P63/mmc NbSe2(0001) on P63/mmc MoSe2(0001); ML-r2SCAN+rVV10 (remark: this method failed a lab check); work per unit area to separate the interface into two free surfaces: 0.36 J m-2
yttrium oxide (110) deposited on lithium chloride (100); ML-r2SCAN+rVV10 (remark: this method failed a lab check); work per unit area to separate the interface into two free surfaces: 0.83 J m-2
potassium fluoride (100) deposited on Y3TaO7(010); ML-r2SCAN+rVV10 (remark: this method failed a lab check); work per unit area to separate the interface into two free surfaces: 0.73 J m-2
Fdd2 Y3Ge5(011) on Fm-3m MgS(100); ML-r2SCAN+rVV10 (remark: this method failed a lab check); work per unit area to separate the interface into two free surfaces: 0.55 J m-2
niobium monoxide (100) deposited on PrMg2(110); ML-r2SCAN+rVV10 (remark: this method failed a lab check); work per unit area to separate the interface into two free surfaces: 2.45 J m-2
zirconium(10-11) deposited on InGaP2(001) [zincblende (100)]; ML-r2SCAN+rVV10 (remark: this method failed a lab check); work per unit area to separate the interface into two free surfaces: 3.14 J m-2
MgRh2O4(110) deposited on cadmium telluride (100), fit 2; ML-r2SCAN+rVV10 (remark: this method failed a lab check); work per unit area to separate the interface into two free surfaces: 1.65 J m-2
P213 RuSi(100) on Ia-3d Y3Al5O12(110); ML-r2SCAN+rVV10 (remark: this method failed a lab check); work per unit area to separate the interface into two free surfaces: 1.91 J m-2
lithium sulfide (110) deposited on monoclinic bismuth vanadate (11-1); ML-r2SCAN+rVV10 (remark: this method failed a lab check); work per unit area to separate the interface into two free surfaces: 0.82 J m-2
BaTiSi3O9(11-20) deposited on iron monosilicide (100); ML-r2SCAN+rVV10 (remark: this method failed a lab check); work per unit area to separate the interface into two free surfaces: 1.44 J m-2
hafnium(10-11) deposited on K2HgO2(001), fit 2; ML-r2SCAN+rVV10 (remark: this method failed a lab check); work per unit area to separate the interface into two free surfaces: 2.92 J m-2
F-43m ZnS(110) on Cmcm CaPtO3(110); ML-r2SCAN+rVV10 (remark: this method failed a lab check); work per unit area to separate the interface into two free surfaces: 1.52 J m-2
chromium tetraboride (100) deposited on Ba4Sb2O(001); ML-r2SCAN+rVV10 (remark: this method failed a lab check); work per unit area to separate the interface into two free surfaces: 1.75 J m-2
HfIr3(110) deposited on copper(100); ML-r2SCAN+rVV10 (remark: this method failed a lab check); work per unit area to separate the interface into two free surfaces: 4.03 J m-2
P-4m2 AlGaAs2(100) [zincblende (110)] on Pbcm PbO(100); ML-r2SCAN+rVV10 (remark: this method failed a lab check); work per unit area to separate the interface into two free surfaces: 0.26 J m-2
calcium metaborate (101) deposited on potassium peroxide (111); ML-r2SCAN+rVV10 (remark: this method failed a lab check); work per unit area to separate the interface into two free surfaces: 0.46 J m-2
BaMoO3(100) deposited on Cu2SiS3(010); ML-r2SCAN+rVV10 (remark: this method failed a lab check); work per unit area to separate the interface into two free surfaces: 1.13 J m-2
polar orthorhombic zirconia(110) deposited on CuBSe2(110); ML-r2SCAN+rVV10 (remark: this method failed a lab check); work per unit area to separate the interface into two free surfaces: 1.18 J m-2
Sr3P2O8(0001) deposited on hexagonal cadmium selenide (0001)A; ML-r2SCAN+rVV10 (remark: this method failed a lab check); work per unit area to separate the interface into two free surfaces: 0.55 J m-2
magnesium(0001) deposited on titanium dioxide (100) (P42/mnm); ML-r2SCAN+rVV10 (remark: this method failed a lab check); work per unit area to separate the interface into two free surfaces: 1.32 J m-2
I4/mcm Mo5Si3(110) on R-3m NaRhO2(10-14); ML-r2SCAN+rVV10 (remark: this method failed a lab check); work per unit area to separate the interface into two free surfaces: 2.67 J m-2
neodymium orthoborate (011) deposited on magnesium stannide (111); ML-r2SCAN+rVV10 (remark: this method failed a lab check); work per unit area to separate the interface into two free surfaces: 1.08 J m-2
Im-3m Li(100) on P-3m1 MgAl2C2(0001); ML-r2SCAN+rVV10 (remark: this method failed a lab check); work per unit area to separate the interface into two free surfaces: 1.00 J m-2
Pm-3m ScRh3(110) on F-43m BAs(110), fit 3; ML-r2SCAN+rVV10 (remark: this method failed a lab check); work per unit area to separate the interface into two free surfaces: 3.32 J m-2
yttrium antimonide (100) deposited on zirconium carbide (100); ML-r2SCAN+rVV10 (remark: this method failed a lab check); work per unit area to separate the interface into two free surfaces: 1.16 J m-2
AlInAs2(100) [zincblende (110)] deposited on sodium bismuthate (0001); ML-r2SCAN+rVV10 (remark: this method failed a lab check); work per unit area to separate the interface into two free surfaces: 1.02 J m-2
lanthanum scandate (100) deposited on potassium magnesium hydride (110); ML-r2SCAN+rVV10 (remark: this method failed a lab check); work per unit area to separate the interface into two free surfaces: 1.97 J m-2
P6/mmm AlB2(10-11) on Pnma PbCl2(001); ML-r2SCAN+rVV10 (remark: this method failed a lab check); work per unit area to separate the interface into two free surfaces: 0.49 J m-2
vanadium nitride (100) deposited on Ag3AsSe3(11-20); ML-r2SCAN+rVV10 (remark: this method failed a lab check); work per unit area to separate the interface into two free surfaces: 0.78 J m-2
calcium oxide (100) deposited on Ba2BiSbO6(01-12); ML-r2SCAN+rVV10 (remark: this method failed a lab check); work per unit area to separate the interface into two free surfaces: 0.61 J m-2
Cmcm ScGe(111) on P63/mmc Re(0001); ML-r2SCAN+rVV10 (remark: this method failed a lab check); work per unit area to separate the interface into two free surfaces: 3.58 J m-2
Fm-3m Cu(111) on Fdd2 Ba3P4(010); ML-r2SCAN+rVV10 (remark: this method failed a lab check); work per unit area to separate the interface into two free surfaces: 1.23 J m-2